ML-r²SCAN gives Ga$_{2}$NiPtTi$_{2}$ (space group Pm) a m$_{e}$* of 1.37 m0.

ML-r²SCAN gives KNaS$_{3}$Te (space group P$\bar{1}$) a m$_{e}$* of 0.92 m0.

ML-r2SCAN+rVV10 gives Fr$_{5}$H$_{8}$K$_{3}$ (space group R$\bar{3}$m) a m$_{e}$* of 0.43 m0.

ML-r²SCAN predicts that Ca4Ta2O9 (space group P-3c1) has a m$_{e}$* of 2.66 m0.

ML-r²SCAN gives BaCs$_{3}$Cu$_{2}$H$_{9}$ (space group P$\bar{6}$) a m$_{e}$* of 0.99 m0.

ML-r²SCAN gives Ge$_{2}$IrRhTa$_{2}$ (space group Pm) a m$_{e}$* of 0.37 m0.

ML-r²SCAN predicts that Ag$_{3}$Ba$_{2}$CaF$_{15}$Sr$_{3}$ (space group Cmmm) has a m$_{e}$* of 0.64 m0.

ML-r²SCAN predicts that CaNaO$_{7}$P$_{2}$Rb (space group Pna2$_{1}$) has a m$_{e}$* of 0.53 m0.